Zn–Sb–Te–Se glass (7 at.% Zn, 24 at.% Sb, 7 at.% Te and 62 at.% Se) by ML-r2SCAN+rVV10 (remark: a learned potential made the glass) => formation energy -0.16 eV/atom
silver copper fluoride (Ag2CuF6) [Pnnn, no. 48] by ML-r²SCAN => estimated band gap 0.26 eV
magnesium nickel gallium oxide (MgNiGa4O8) [R3m, no. 160] by ML-r2SCAN+U => estimated band gap 2.28 eV
CaRh2GeSi [P4/nmm, no. 129], (001) facet by ML-r²SCAN => surface energy 1.36 J/m2
ZrSi3 gate on a-Al2O3 by ML-r²SCAN (remark: a learned potential made the glass; this method failed a lab check) => effective work function 4.05 eV
HgAlAsS [R3m, no. 160], Al vacancy defect by ML-HSE (remark: further charges may be stable) => transition level above valence band (0/-1) 0.81 eV
Pb3Sc gate on a-Al2O3, with 2 O/nm² at the interface by ML-r²SCAN (remark: a learned potential made the glass; this method failed a lab check) => effective work function 3.97 eV
amorphous Ti42Al40Ga18 oxide by ML-r2SCAN+rVV10 (remark: a learned potential made the glass) => formation energy -3.05 eV/atom
Al–Ge–S glass (15 at.% Al, 45 at.% Ge and 40 at.% S) by ML-r2SCAN+D3 (remark: a learned potential made the glass) => estimated gap without tail states 1.66 eV
bismuth telluride [R-3m, no. 166], temperature: 300 by ML-r2SCAN+D4 => mean lattice thermal conductivity with one isotope of each element at 300 K by the Boltzmann equation in r2SCAN 1.67 W/(m K)
SiAs4Se8 [P1, no. 1] by ML-r2SCAN+rVV10 => shear modulus 8.5 GPa
P2Te3O11 [P21/c] by ML-r²SCAN => estimated band gap 4.12 eV
Ga3Sr gate on a-ZrO2 by ML-r²SCAN (remark: a learned potential made the glass) => unrelaxed work of separation 1.82 J/m²
niobium vanadium oxide (Nb9VO25) [Pc, no. 7], vanadium self-interstitial, at the defect's most favorable μ limit by ML-r2SCAN with HSE06 band edges (remark: further charges may be stable) => formation energy with Fermi level in mid gap -1.84 eV
Cmcm ScGe(001) on P3121 GeO2(10-11) by ML-r2SCAN+rVV10 with HSE06 band edges (remark: this method failed a lab check) => electron barrier 0.47 eV
film of a-AlDyO3 on Si by ML-r2SCAN with hybrid band edges (remark: a learned potential made the glass; this method failed a lab check; 4f levels left out) => electron barrier 1.73 eV
film of a-Be0.8Si0.2O0.87N0.22 on GaN by ML-r2SCAN with hybrid band edges (remark: a learned potential made the glass; this method failed a lab check) => electron barrier 3.09 eV
calcium erbium zinc oxide (Ca5Er8Zn4O21) [I4/m, no. 87] by ML-PBE0 => electronic permittivity 3.64
interface between Zr3Si2 and diamond(111) by ML-r2SCAN with HSE06 band edges (remark: this method failed a lab check) => electron barrier 4.03 eV
titanium iridium silicide (Ti2Ir5Si) [Pbam, no. 55] by ML-r²SCAN => plasma frequency 2.45 eV
nickel gold indium oxide (NiAu2InO6) [C2/c, no. 15] by ML-r2SCAN+U => formation energy -0.77 eV/atom
intermetallic ScMg2Ru [P4mm, no. 99] by ML-r²SCAN => estimated band gap 0.00 eV
MoSe2 monolayer on a Pb(111) electrode by ML-r2SCAN+rVV10 with HSE06 band edges (remark: this method failed a lab check) => electron barrier 0.48 eV
intermetallic V4Rh5Zn [P4/mmm, no. 123], (113) facet by an ML model of the study of adsorption in HSE06 (starting from r2SCAN's structures) => adsorption energy of H by HSE06 -0.96 eV